AgGa(IO3)4 (space group P-1) | ML-r²SCAN+rVV10 | hole effective mass m_h*: 10.4 m_0